Estimates for ideal, clean interfaces

ML-r²SCAN+rVV10 predicts that TbAs(100) grown on Hg3S2Cl2(100) (remark: this method failed a lab check: work of separation) has a work of separation of 1.02 J/m².
ML-r²SCAN+rVV10 gives P63/m Nb3S4(10-10) on Fd-3m YPt2(110) a work of separation of 2.04 J/m².